Machine-learning estimates, not calculations

Fm-3m NiSi2(110) on P4132 Mo3Al2C(110) was studied in surrogate r²SCAN+rVV10, where its separation work equals 3.08 J/m2.
the Pm-3m FeCo (110)/F-43m indium arsenide (110) interface was studied in surrogate r²SCAN+rVV10 (remark: this method failed a lab check: work of separation), where its separation work equals 2.1 J/m2.
the C2/c niobium pentoxide (100)/P6_3/mmc barium nickelate (10-10) interface was studied in surrogate r²SCAN+rVV10, where its separation work equals 0.86 J/m2.
the Pm-3m TiTc (100)/P-3m1 Zr5Te6 (11-20) interface was studied in surrogate r²SCAN+rVV10, where its separation work equals 3.6 J/m2.
Within surrogate r²SCAN+rVV10, P6/mmm TiB2(0001) on Pm-3m HoTl(111) is found to have a separation work of 3.87 J/m2.
Within surrogate r²SCAN+rVV10, P4/mmm MnPd(001) on I4/mcm Ta2B(001) is found to have a separation work of 4.59 J/m2.
the P6_3/m Nb3S4 (10-10)/Amm2 barium titanate (010) interface was studied in surrogate r²SCAN+rVV10 (remark: this method failed a lab check: work of separation), where its separation work equals 1.36 J/m2.
the P6_3/mmc dihafnium sulfide (0001)/R-3m RbTmS2 (10-14) interface was studied in surrogate r²SCAN+rVV10 (remark: this method failed a lab check: work of separation), where its separation work equals 1.91 J/m2.
the Ibam V6Si5 (011)/P6_3/mcm pentatitanium trisilicide (10-11) interface was studied in surrogate r²SCAN+rVV10, where its separation work equals 4.14 J/m2.
the C2/m Hf2Te (001)/R-3m bismuth selenide (0001) interface was studied in surrogate r²SCAN+rVV10 (remark: this method failed a lab check: work of separation), where its separation work equals 0.73 J/m2.
calcium (001) on top of lithium aluminate (100) was studied in surrogate r²SCAN+rVV10 (remark: this method failed a lab check: a work of adhesion's change between two substrates), where its ideal work of separation (W_sep) equals 0.49 J/m2.
copper (111) on top of gallium nitride (10−10) was studied in surrogate r²SCAN+rVV10 (remark: this method failed its lab check), where its ideal work of separation (W_sep) equals 1.95 J/m2.